ML-r2SCAN meta-GGA gives orthorhombic Y$_{6}$Nb$_{2}$In (space group Immm) an absorptive part ε$_{2}$ of the complex permittivity for 633 nm light of 20.9.

ML-r2SCAN+U predicts that Ac3Mn3V5Cr4O30 (space group P21/m) has a net magnetization of 0.303 T.

ML-r2SCAN shifted to the HSE06 gap gives rhombohedral Na$_{7}$SrY$_{2}$B$_{15}$O$_{30}$ (space group R32) a long-wavelength Δn of 0.0076.

ML-r2SCAN+rVV10 gives LaMnSbS (space group R-3m) (at 300 K) a percentage contribution of four-phonon processes to the scattering of heat-carrying phonons of 6.6.

ML-r2SCAN + SOC gives tetragonal Mg$_{2}$BeCrN$_{4}$ (space group I$\bar{4}$2m) a valence-band spin splitting Δ$_{v}$ of 0.06 meV.

ML-r2SCAN+rVV10 predicts that melt-quenched amorphous Si–B–Ge–O (23 at.% Si, 9.4 at.% B, 2.4 at.% Ge and 65.1 at.% O) (remark: a learned potential made the glass) has a mean bond length ⟨d⟩ of 1.567 angstrom.

ML-r2SCAN meta-GGA predicts that La5Ir3In2 (space group I213) has a fraction of incident sunlight absorbed by an opaque specimen of 48.7 %.

ML-r2SCAN meta-GGA gives rhombohedral HfTa(PO$_{4}$)$_{3}$ (space group R3c) a highest polar longitudinal optical phonon frequency of 1285 cm^-1.

ML-r2SCAN meta-GGA gives orthorhombic AlCa$_{2}$Ga$_{3}$ (space group Cmmm) a Poisson ratio of 0.229.

ML-r2SCAN meta-GGA predicts that orthorhombic Ni$_{2}$CoSn$_{3}$ (space group Cmmm) has an estimated E$_{g}$^SOC of 0.00 eV.

ML-r2SCAN+rVV10 predicts that tetragonal Mn$_{2}$Au$_{2}$Te (space group I$\bar{4}$m2) has an estimated E$_{g}$^SOC of 0.00 eV.

ML-r2SCAN meta-GGA predicts that tetragonal Li$_{4}$Y$_{3}$BiF$_{16}$ (space group P$\bar{4}$) has a non-SOC r2SCAN band gap of 6.37 eV.

ML-r2SCAN meta-GGA gives orthorhombic VCu$_{5}$Au$_{6}$ (space group Immm) an imaginary part of the dielectric constant due to interband transitions at 0.75 eV of 73.

ML-r2SCAN meta-GGA predicts that MoNiCo (space group Imm2) has a ratio of absorption cross-section to particle volume for a small sphere suspended in water at wavelengths of 400 to 700 nm of 7.37 μm²/μm³.

ML-r2SCAN shifted to the HSE06 gap + SOC gives orthorhombic K$_{2}$TeSb$_{2}$ (space group Fmmm) a refractive index at 589 nm of 2.97.

ML-r2SCAN meta-GGA predicts that orthorhombic La$_{2}$AuGe (space group Imm2) has a ratio of absorption cross-section to particle volume for a small sphere suspended in water at wavelengths of 700 to 1350 nm of 5.64 μm²/μm³.

ML-r2SCAN+rVV10 predicts that R$\bar{3}$m B$_{13}$C$_{2}$(01$\bar{1}$2) deposited on Pm$\bar{3}$n trimolybdenum silicide (110) has a shortest interatomic distance across the interface of 2.02 angstrom.

ML-r2SCAN meta-GGA predicts that orthorhombic BaCs$_{5}$Cu$_{6}$ (space group Cmmm) has a Poisson ratio of 0.267.

ML-r2SCAN meta-GGA predicts that hexagonal LaIr$_{3}$Pd$_{2}$ (space group P6/mmm) has a bulk modulus of elasticity of 205 GPa.

ML-r2SCAN meta-GGA gives monoclinic LaAcZn$_{2}$Sb$_{2}$O$_{2}$ (space group P2$_{1}$/c) a net magnetic moment μ of 0.000 μB/atom.

ML-r2SCAN+rVV10 gives C14H20Cl2V2Na2O7S2 (space group C2) an E$_{coh}$ of 4.60 eV atom⁻¹.

ML-r2SCAN meta-GGA predicts that monoclinic PuH$_{2}$CP$_{2}$O$_{6}$ (space group C2/m) has a F$_{vib}$ including zero-point energy at 298 K of 108 meV per atom.

ML-r2SCAN meta-GGA predicts that monoclinic Pt$_{3}$ZnGe (space group P2$_{1}$/m) has an unscreened intraband plasma energy of 4.78 eV.

ML-r2SCAN meta-GGA gives monoclinic Ag$_{6}$Ge$_{2}$Mn (space group C2/m) an imaginary part of the dielectric constant due to interband transitions at 5 eV of 4.88.